Learned estimates of DFT results for real and hypothetical materials (not calculations).

Calculations on an O vacancy defect in tetragonal GdVO4 (gadolinium vanadate) (I4_1/a, tetragonal) (optimal growth conditions for forming the defect) with ML-r2SCAN with HSE06 band edges (remark: further charges may be stable) yield a defect formation energy at mid-gap of 0.04 eV.
With an ML model of the study of a defect (r2SCAN, against HSE06's band edges), we obtain for B on S's site in SrCa5S6 (C2/m) (remark: further charges may be stable) a ΔE_f of the defect at midgap under optimal growth conditions for its formation of 2.82 eV.
Calculations on an interstitial H atom in hexagonal Bi2Si3O9 (P6_3/m, hexagonal) (optimal growth conditions for forming the defect) with ML-r2SCAN with HSE06 band edges (remark: further charges may be stable) yield a defect formation energy at mid-gap of 0.98 eV.
Calculations on substitutional C on the As site in rhombohedral Ga4CdAs4Se (R3m, rhombohedral) (optimal growth conditions for forming the defect) with ML-r2SCAN with HSE06 band edges (remark: further charges may be stable) yield a defect formation energy at mid-gap of 1.66 eV.